Output of a DFT surrogate for known or invented materials (not first-principles results).

crystal, symmetry, case, method, remark, result
Mn4Ta5Hf5S20, Cm, -, ML-r²SCAN+rVV10, -, magnetic polarization J 0.019 T
SiSe, P21/c, -, ML-HSE06+D3, -, bandgap calculated with spin–orbit coupling (SOC) 0.90 eV
MoOBr4, P21/c, -, ML-r²SCAN+rVV10, -, ρ_calc 4.23 g cm⁻³
Ir(HF2)3, Im-3, -, ML-r²SCAN+rVV10, -, cell volume per atom 10.6 Å^3/atom
Pd12Sn3GaBe3La2, P-4m2, -, ML-r2SCAN meta-GGA, -, interband contribution to ε2 at 0.5 eV 80
AlAuZr, P6_3mc, -, ML-r2SCAN meta-GGA, -, formation energy E_f calculated with spin–orbit coupling (SOC) -0.74 eV per atom
Ru2Ba3P4, Fdd2, -, ML-r2SCAN meta-GGA, -, LSPR quality factor −ε′/ε″ (λ = 633 nm) 0.02
Ge4InC3, Cmm2, -, ML-r2SCAN meta-GGA, -, interband contribution to ε2 at 1.5 eV 5.84
ScHfRe2CoPd11, Amm2, -, ML-r2SCAN meta-GGA, -, absolute spin polarisation at the Fermi level 0.4 %
Cmc21 MoP2(021) on P-62m Pd2Si(11-21), -, -, ML-r²SCAN+rVV10, -, shortest interatomic distance across the interface 2.22 Å
AgHg2BSe4, I-4, -, ML-r²SCAN shifted to the HSE06 gap, -, direct optical absorption onset E_onset at 1 μm⁻¹ 0.72 eV
SnAlCuSe4, I-4, "Pd substitutional on Sn (PdSn), growth conditions giving the lowest defect formation energy", ML-r²SCAN+rVV10 with HSE06 band edges, further charges may be stable, "formation energy (charge -1, Fermi level at VBM) 2.52 eV"
C14H10O2, P-1, -, ML-r²SCAN+rVV10 shifted to the HSE06 gap, -, n(589 nm) 2.00
Ni6Ga8Si, R3m, -, ML-r2SCAN meta-GGA, -, interband contribution to ε2 at 1 eV 19.4
AgCu4Tb, F-43m, -, ML-r2SCAN meta-GGA, -, mean sound velocity vm 2.36 km/s
YMo4Ge2, Pnnm, -, ML-r2SCAN meta-GGA, -, Ranganathan–Ostoja-Starzewski anisotropy index 0.39
AlPtSr3, Pmmn, -, ML-r2SCAN meta-GGA, -, ε′(633 nm) -5.2
Ti3Te3Br, R-3, -, ML-r²SCAN+rVV10, -, total magnetic moment per atom 0.001 Bohr magnetons per atom
MgGe4Zn, F-43m, -, ML-r2SCAN meta-GGA, -, perceptual lightness L* 77.1
InSr4La3, P4/mmm, -, ML-r2SCAN meta-GGA, -, luminous transmittance of a 10 nm thick film 39.9 %
SnNaClF2, P2_1/m, -, ML-HSE06 hybrid DFT, -, estimated smallest same-k valence-to-conduction gap with SOC 4.63 eV
PtPb2, I4/mcm, -, ML-r2SCAN meta-GGA, -, smallest principal value of unscreened ħω_p 4.86 eV
Al3Fe2CoSi2Ni, P4/mmm, -, ML-r2SCAN meta-GGA, -, stiffness coefficient c12 106 GPa
Ca3Gd2Sn2, P-1, -, ML-r2SCAN meta-GGA, -, best-axis ρλ 50.1 ×10⁻¹⁶ Ω m²
Ta2CaK2O7, I4/mmm, -, ML-r2SCAN meta-GGA, -, integrated IR intensity (strongest peak) 4594 km/mol
(101) VBO4 surface, I4_1/amd, from the bulk band edges, ML-r2SCAN meta-GGA, -, electron affinity 5.70 eV
Bi4Sn10AgIn3Sr2, R-3, -, ML-r²SCAN+rVV10, -, average interband ε₂ between 800 and 2500 nm 70.4
CuRhNiZr, C2/c, -, ML-r2SCAN meta-GGA, -, Ranganathan–Ostoja-Starzewski anisotropy index 0.68
Cd3TeS2, Fdd2, In substitutional on Cd (InCd), ML-HSE06 hybrid DFT, further charges may be stable, charge-state transition level (+1/0) under the CBM 0.01 eV
Sr2B5O10H, P2_1/c, O vacancy (VO), ML-HSE06 hybrid DFT, further charges may be stable, charge-state transition level (0/-1) under the CBM 0.79 eV
BiSrP2, P-1, 300 K, ML-r2SCAN meta-GGA, -, heat-capacity-weighted relative anharmonic linewidth (% of phonon frequency) 1.89
NbCsOF4, C2, -, ML-HSE06 hybrid DFT, -, estimated direct gap Eg^dir 6.23 eV